Machine-learning estimates, not calculations

Calculations on RbYS$_2$(10$\bar{1}$4) [R$\bar{3}$m] with a PdCu$_3$(110) [Pm$\bar{3}$m] overlayer with estimated r²SCAN+rVV10 (remark: this method failed a lab check: work of separation) yield a work of separation (WoS) of 1.08 J/m^2. Calculations on P63/mmc Zn(10-10) on P21/m V2O5(001) with estimated r²SCAN+rVV10 (remark: this method failed a lab check: work of separation) yield a work of separation (WoS) of 0.97 J/m^2. Calculations on Zr(0001) on ZnO(11−20) (wurtzite structure) with estimated r²SCAN+rVV10 (remark: this method failed a lab check: a work of adhesion's change between two substrates) yield an interfacial cleavage energy of 3.85 J/m^2. Calculations on scandium vanadate (100) [I4$_1$/amd] with a strontium nitride iodide (0001) [R$\bar{3}$m] overlayer with estimated r²SCAN+rVV10 yield a work of separation (WoS) of 0.2 J/m^2. With estimated r²SCAN+rVV10, we obtain for hafnium(10$\bar{1}$0) [P6$_3$/mmc] with a Sc$_3$InN(110) [Pm$\bar{3}$m] overlayer a work of separation (WoS) of 2.39 J/m^2. With estimated r²SCAN+rVV10, we obtain for dicesium trisulfide (110) [Cmc2$_1$] with a niobium monoboride (010) [Cmcm] overlayer (remark: this method failed a lab check: work of separation) a work of separation (WoS) of 1.51 J/m^2. With estimated r²SCAN+rVV10, we obtain for scandium antimonide (100) [Fm$\bar{3}$m] with a zirconium monotelluride (10$\bar{1}$0) [P$\bar{6}$m2] overlayer a work of separation (WoS) of 0.34 J/m^2. With estimated r²SCAN+rVV10, we obtain for Pm-3m SrTl(110) on C2/c Cu6Sn5(001) a work of separation (WoS) of 1.61 J/m^2.